Approximate values from a learned model for materials that may not exist (not simulated directly).

Q: What does ML-r2SCAN+rVV10 with HSE06 band edges give for a film of tetragonal SrS<sub>2</sub> (001) on cubic Ge (111), lattice match 2?
A: The band offset VBM(film) − VBM(substrate) is -0.7 eV.

Task: estimate the ML-r2SCAN+rVV10 with HSE06 band edges result for a film of cubic RbF (100) on hexagonal MoTe<sub>2</sub> (0001).
Answer: band offset VBM(film) − VBM(substrate) -2.6 eV

Q: What does ML-r2SCAN+rVV10 with HSE06 band edges give for R-3c AlF3(10-14) on Pbam PbZrO3(100), fit 3?
A: The band offset VBM(film) − VBM(substrate) is -6.0 eV.

Q: What does ML-r2SCAN+rVV10 with HSE06 band edges give for a film of scheelite-type ZrGeO<sub>4</sub> (001) on hexagonal BaAgSb (10-10)?
A: The band offset VBM(film) − VBM(substrate) is -5.0 eV.

Q: What does ML-r2SCAN+rVV10 with HSE06 band edges give for a film of tetragonal Ba<sub>2</sub>HfS<sub>4</sub> (001) on tetragonal CuBSe<sub>2</sub> (101)?
A: The band offset VBM(film) − VBM(substrate) is -1.1 eV.

Q: What does ML-r2SCAN+rVV10 with HSE06 band edges give for a film of hexagonal AlN (10-10) on tetragonal CuGaSe<sub>2</sub> (101)?
A: The band offset VBM(film) − VBM(substrate) is -1.8 eV.

Q: What does ML-r2SCAN+rVV10 with HSE06 band edges give for a film of cubic NaCl (100) on triclinic Te<sub>3</sub>SeO<sub>8</sub> (001)?
A: The band offset VBM(film) − VBM(substrate) is -0.4 eV.

Task: estimate the ML-r2SCAN+rVV10 with HSE06 band edges result for a film of rhombohedral NaInSe<sub>2</sub> (10-14) on tetragonal SnO<sub>2</sub> (101).
Answer: band offset VBM(film) − VBM(substrate) 2.0 eV

Q: What does ML-r2SCAN+rVV10 with HSE06 band edges give for Pnma Sb2Se3(100) on P-43m Cu3NbSe4(110)?
A: The band offset VBM(film) − VBM(substrate) is -0.6 eV.

Q: What does ML-r2SCAN+rVV10 with HSE06 band edges give for a film of tetragonal ZnF<sub>2</sub> (110) on cuprite Cu<sub>2</sub>O (110)?
A: The band offset VBM(film) − VBM(substrate) is -4.2 eV.

Task: estimate the ML-r2SCAN+rVV10 with HSE06 band edges result for a film of orthorhombic SrSi<sub>6</sub>N<sub>8</sub> (100) on L-Mg<sub>2</sub>NF (001).
Answer: band offset VBM(film) − VBM(substrate) -0.3 eV

Task: estimate the ML-r2SCAN+rVV10 with HSE06 band edges result for a film of monoclinic ZnWO<sub>4</sub> (110) on cubic GaAs (110).
Answer: band offset VBM(film) − VBM(substrate) -3.4 eV

Task: estimate the ML-r2SCAN+rVV10 with HSE06 band edges result for a film of tetragonal BaTiO<sub>3</sub> (110) on cubic MnO (100).
Answer: band offset VBM(film) − VBM(substrate) -1.9 eV

Q: What does ML-r2SCAN+rVV10 with HSE06 band edges give for a film of ferroelectric orthorhombic HfO<sub>2</sub> (110) on tetragonal Ba<sub>2</sub>ZnN<sub>2</sub> (001), lattice match 2?
A: The band offset VBM(film) − VBM(substrate) is -3.0 eV.

Task: estimate the ML-r2SCAN+rVV10 with HSE06 band edges result for a film of hexagonal MoSe<sub>2</sub> (0001) on rock-salt KI (100).
Answer: band offset VBM(film) − VBM(substrate) 0.7 eV

Q: What does ML-r2SCAN+rVV10 with HSE06 band edges give for Fm-3m LiI(110) on Pbca HfO2(010)?
A: The band offset VBM(film) − VBM(substrate) is 2.1 eV.

Q: What does ML-r2SCAN+rVV10 with HSE06 band edges give for P-1 CaGe2O5(100) on R-3 YI3(0001)?
A: The band offset VBM(film) − VBM(substrate) is -1.8 eV.

Task: estimate the ML-r2SCAN+rVV10 with HSE06 band edges result for a film of cubic ScPdSb (110) on SnSe (100) (Pnma).
Answer: band offset VBM(film) − VBM(substrate) 0.9 eV

Q: What does ML-r2SCAN+rVV10 with HSE06 band edges give for a film of tetragonal ZrO<sub>2</sub> (001) on tetragonal ScVO<sub>4</sub> (101)?
A: The band offset VBM(film) − VBM(substrate) is -0.4 eV.

Task: estimate the ML-r2SCAN+rVV10 with HSE06 band edges result for P-4m2 InGaP2(100) [zincblende (110)] on P21/c TaON(111).
Answer: band offset VBM(film) − VBM(substrate) 1.8 eV

Task: estimate the ML-r2SCAN+rVV10 with HSE06 band edges result for a film of hexagonal perovskite Ba<sub>5</sub>Nb<sub>4</sub>O<sub>15</sub> (0001) on monoclinic SrBi<sub>2</sub>O<sub>4</sub> (100).
Answer: band offset VBM(film) − VBM(substrate) -0.7 eV

Q: What does ML-r2SCAN+rVV10 with HSE06 band edges give for P63/mmc WSe2(0001) on Fm-3m NaH(100)?
A: The band offset VBM(film) − VBM(substrate) is 0.1 eV.

Task: estimate the ML-r2SCAN+rVV10 with HSE06 band edges result for a film of orthorhombic CaTiO<sub>3</sub> (010) on rhombohedral Bi<sub>2</sub>Te<sub>2</sub>S (0001), lattice match 2.
Answer: band offset VBM(film) − VBM(substrate) -1.6 eV

Q: What does ML-r2SCAN+rVV10 with HSE06 band edges give for Fm-3m BaTe(100) on Pm-3m BaSnO3(110), fit 2?
A: The band offset VBM(film) − VBM(substrate) is 2.5 eV.

Task: estimate the ML-r2SCAN+rVV10 with HSE06 band edges result for a film of cubic C (100) on trigonal SnSe<sub>2</sub> (0001).
Answer: band offset VBM(film) − VBM(substrate) -0.5 eV

Task: estimate the ML-r2SCAN+rVV10 with HSE06 band edges result for a film of wurtz-stannite Cu<sub>2</sub>HgSiSe<sub>4</sub> (010) on rhombohedral RbTbSe<sub>2</sub> (0001) (remark: 4f levels left out).
Answer: band offset VBM(film) − VBM(substrate) -1.2 eV

Task: estimate the ML-r2SCAN+rVV10 with HSE06 band edges result for a film of cubic GaAs (110) on tetragonal CsAgO (100).
Answer: band offset VBM(film) − VBM(substrate) 0.2 eV

Task: estimate the ML-r2SCAN+rVV10 with HSE06 band edges result for F-43m CdSe(110) on P21/c TaON(100).
Answer: band offset VBM(film) − VBM(substrate) 1.4 eV

Task: estimate the ML-r2SCAN+rVV10 with HSE06 band edges result for a film of sillenite Bi<sub>12</sub>SiO<sub>20</sub> (110) on tetragonal SnO<sub>2</sub> (110), lattice match 2.
Answer: band offset VBM(film) − VBM(substrate) 1.5 eV

Q: What does ML-r2SCAN+rVV10 with HSE06 band edges give for Ia-3 In2O3(100) on Fm-3m Rb2S(110)?
A: The band offset VBM(film) − VBM(substrate) is -1.8 eV.

Q: What does ML-r2SCAN+rVV10 with HSE06 band edges give for a film of rock-salt LiI (100) on cubic BeS (100)?
A: The band offset VBM(film) − VBM(substrate) is -0.2 eV.

Task: estimate the ML-r2SCAN+rVV10 with HSE06 band edges result for a film of tetragonal AgTcO<sub>4</sub> (101) on TiO<sub>2</sub> (110) (P4<sub>2</sub>/mnm).
Answer: band offset VBM(film) − VBM(substrate) 0.1 eV